Crystal	Space group	Functional	Constant-volume specific heat capacity at 298 K [J/(g K)]
WRu12	Im-3	ML-r²SCAN	0.216
SrB$_2$O$_2$(OH)$_4$	C2/c	ML-r²SCAN	0.776
SrAu$_2$Co$_2$	I4/mmm	ML-r²SCAN	0.200
Mg$_2$Ga$_2$TeS$_4$	P4/nmm	ML-r2SCAN+rVV10	0.460
ScAlGa2Ag2Se7	P-4	ML-r2SCAN+rVV10	0.310
BeZn$_7$Hg$_8$Ge$_{16}$Se$_{32}$	Imm2	ML-r²SCAN	0.263
CaLaCuAu	F-43m	ML-r²SCAN	0.224
Be$_8$SnTe$_{10}$	P222$_1$	ML-r2SCAN+rVV10	0.276
Ba$_4$Nd$_{12}$Be$_2$Ge$_3$S$_{30}$	P4$_2$/mbc	ML-r2SCAN+rVV10	0.335
Cs$_2$LaYS$_4$	P1	ML-r2SCAN+rVV10	0.304
MgCdS$_2$	R3m	ML-r2SCAN+rVV10	0.448
SrMoSeS$_3$	P3m1	ML-r2SCAN+rVV10	0.378
SrCuCo2F8	Cmmm	ML-r2SCAN+U	0.622
KPbBiBr$_6$	P$\bar{3}$1c	ML-r2SCAN+rVV10	0.236
BaZr$_3$O$_4$N$_2$	C2/m	ML-r2SCAN+U	0.390
CaZnGe$_2$P$_4$	P$\bar{1}$	ML-r²SCAN	0.478
NaDyTe$_2$	R$\bar{3}$m	ML-r2SCAN+rVV10	0.218
AgMnAsS4	Imma	ML-r²SCAN	0.445
Rb$_3$MnF$_5$	I4/mcm	ML-r2SCAN+U+rVV10	0.508
Cs1 La1 Se4 Si1	P21, monoclinic	ML-r2SCAN+rVV10	0.266
RbV2O6	Cm	ML-r2SCAN+U	0.592
chalcopyrite BeGeP$_2$	-	ML-r²SCAN	0.546
ScGe$_4$	I4/mmm	ML-r²SCAN	0.354
MgP	Pbca	ML-r2SCAN+rVV10	0.797
LuAlSO6	P-31c	ML-r2SCAN+U	0.437
Ba$_2$ZrWO$_6$	I4/mmm	ML-r2SCAN+U	0.317
Ac$_6$NbO$_{12}$	R$\bar{3}$	ML-r²SCAN	0.255
F6 Na1 Ru1	R-3, rhombohedral	ML-r²SCAN	0.687
CsAlAuSe$_2$	Pmma	ML-r2SCAN+rVV10	0.225
Ca$_2$ScBiO$_6$	R3	ML-r²SCAN	0.462
PrB3O6	C2/c	ML-r²SCAN	0.533
NaAuF$_6$	R$\bar{3}$	ML-r²SCAN	0.497